| Formula | Space group | Theory | Bulk modulus (K) [GPa] |
|---|---|---|---|
| Y4Ir3Zn | Pmmm | ML-DFT-r2SCAN | 115 |